Estimated by a model fitted to DFT

tetragonal SrTiO3 (I4/mcm), Li on Ti's site next to Lu on Sr's site / ML-DFT-HSE06 / binding energy (positive if they attract) (Li_Ti(-3) + Lu_Sr(+1) → Li_Ti–Lu_Sr(-2)): 0.08 eV